Estimates for ideal, clean interfaces

Zr$_{2}$InN(10$\bar{1}$0) [P6$_{3}$/mmc] covered by dirhodium phosphide (111) [Fm$\bar{3}$m] / ML-estimated r²SCAN+rVV10 / work of separation per unit area 2.24 J/m2
Fm-3m KCl(100) on Cmce P(010) / ML-estimated r²SCAN+rVV10 / work of separation per unit area 0.29 J/m2
ceria(111) [Fm$\bar{3}$m] covered by ZrRh$_{3}$(100) [Pm$\bar{3}$m] / ML-estimated r²SCAN+rVV10 (remark: this method failed a lab check: work of separation) / work of separation per unit area 2.31 J/m2
MgPdF$_{6}$(01$\bar{1}$2) [R$\bar{3}$] covered by barium iodide (101) [Pnma] / ML-estimated r²SCAN+rVV10 / work of separation per unit area 0.71 J/m2
NiMnSb(110) [F$\bar{4}$3m] covered by niobium phosphide (101) [I4$_{1}$md] / ML-estimated r²SCAN+rVV10 / work of separation per unit area 2.79 J/m2
dimolybdenum nitride (001) [I4$_{1}$/amd] covered by LaZn$_{5}$(10$\bar{1}$0) [P6/mmm] / ML-estimated r²SCAN+rVV10 / work of separation per unit area 2.49 J/m2
LaRu$_{2}$(111) [Fd$\bar{3}$m] covered by palladium monotelluride (0001) [P6$_{3}$/mmc] / ML-estimated r²SCAN+rVV10 / work of separation per unit area 3.08 J/m2
I4/mcm Ta5Si3(110) on I41md NbP(001) / ML-estimated r²SCAN+rVV10 / work of separation per unit area 4.46 J/m2
interface between Pt$_{3}$Sn(111) and niobium monoboride (010) (CrB structure) / ML-estimated r²SCAN+rVV10 (remark: this method has passed no lab check, and failed one on pairs that react) / interface separation energy 4.24 J/m2
P42/ncm AuBr(001) on P21/m V2O5(001) / ML-estimated r²SCAN+rVV10 / work of separation per unit area 0.19 J/m2
radium(110) [Im$\bar{3}$m] covered by antimony(0001) [R$\bar{3}$m] / ML-estimated r²SCAN+rVV10 / work of separation per unit area 0.8 J/m2
magnesium oxide (100) [Fm$\bar{3}$m] covered by molybdenum phosphide (10$\bar{1}$1) [P$\bar{6}$m2] / ML-estimated r²SCAN+rVV10 (remark: this method failed a lab check: work of separation) / work of separation per unit area 0.97 J/m2
NaRhO$_{2}$(10$\bar{1}$4) [R$\bar{3}$m] covered by tellurium trioxide (12$\bar{3}$2) [R$\bar{3}$c] / ML-estimated r²SCAN+rVV10 / work of separation per unit area 1.69 J/m2
bismuth oxysulfide (110) [Pnnm] covered by BaMoO$_{3}$(110) [Pm$\bar{3}$m] / ML-estimated r²SCAN+rVV10 (remark: this method failed a lab check: work of separation) / work of separation per unit area 0.59 J/m2
interface between hafnium(0001) and magnesium carbonate (10$\bar{1}$4) (calcite structure) / ML-estimated r²SCAN+rVV10 (remark: this method failed a lab check: a work of adhesion's change between two substrates) / interface separation energy 0.91 J/m2
technetium(0001) [P6$_{3}$/mmc] covered by NbAu$_{2}$(10$\bar{1}$1) [P6/mmm] / ML-estimated r²SCAN+rVV10 / work of separation per unit area 4.15 J/m2
bismuth telluride (0001) [R$\bar{3}$m] covered by Ba$_{3}$P$_{2}$O$_{8}$(0001) [R$\bar{3}$m] / ML-estimated r²SCAN+rVV10 / work of separation per unit area 0.24 J/m2
interface between strontium(111) and YB-terminated yttrium diboride (11$\bar{2}$1) (aluminium diboride structure) / ML-estimated r²SCAN+rVV10 (remark: this method has passed no lab check, and failed one on pairs that react) / interface separation energy 1.64 J/m2
nickel antimonide (10$\bar{1}$0) [P6$_{3}$/mmc] covered by calcium(111) [Fm$\bar{3}$m] / ML-estimated r²SCAN+rVV10 / work of separation per unit area 2.1 J/m2
Ag(111) on NaCl(001) (rock salt structure) / ML-estimated r²SCAN+rVV10 (remark: this method failed a lab check: a work of adhesion's change between two substrates) / interface separation energy 0.38 J/m2
molybdenum diphosphide (021) [Cmc2$_{1}$] covered by tantalum carbide (100) [Fm$\bar{3}$m] / ML-estimated r²SCAN+rVV10 / work of separation per unit area 1.44 J/m2
I-42d ZnCN2(110) on Pnnm FeAs2(001) / ML-estimated r²SCAN+rVV10 / work of separation per unit area 1.04 J/m2
interface between titanium aluminide (101) and boron oxide (01$\bar{1}$1) (trigonal boria structure) / ML-estimated r²SCAN+rVV10 (remark: this method failed a lab check: a work of adhesion's change between two substrates) / interface separation energy 0.62 J/m2
dimolybdenum carbide (101) [Pbcn] covered by titanium disilicide (010) [Cmcm] / ML-estimated r²SCAN+rVV10 / work of separation per unit area 4.7 J/m2
Nb$_{3}$B$_{2}$(100) [P4/mbm] covered by Ag$_{3}$Sn(001) [Pmmn] / ML-estimated r²SCAN+rVV10 / work of separation per unit area 2.75 J/m2
HfRu(110) [Pm$\bar{3}$m] covered by SRO(100) [Pnma] / ML-estimated r²SCAN+rVV10 / work of separation per unit area 3.48 J/m2
K(110) on Sr-ended SrZrO3(010) (orthorhombic perovskite structure) / ML-estimated r²SCAN+rVV10 (remark: this method failed a lab check: a work of adhesion's change between two substrates) / interface separation energy 0.37 J/m2
tungsten(110) [Im$\bar{3}$m] covered by hafnium ditelluride (0001) [P$\bar{3}$m1] / ML-estimated r²SCAN+rVV10 / work of separation per unit area 1.28 J/m2
Imma BaAg2(011) on P213 CoSi(100) / ML-estimated r²SCAN+rVV10 / work of separation per unit area 1.79 J/m2
Fm-3m Cu(100) on R3m ZrCl2(0001) / ML-estimated r²SCAN+rVV10 (remark: this method failed a lab check: work of separation) / work of separation per unit area 0.36 J/m2
barium stannate (110) [Pm$\bar{3}$m] covered by LaPd$_{3}$(111) [Pm$\bar{3}$m] / ML-estimated r²SCAN+rVV10 (remark: this method failed a lab check: work of separation) / work of separation per unit area 1.69 J/m2
Fm-3m Cu(111) on Fm-3m LiBr(100) / ML-estimated r²SCAN+rVV10 (remark: this method failed a lab check: work of separation) / work of separation per unit area 0.42 J/m2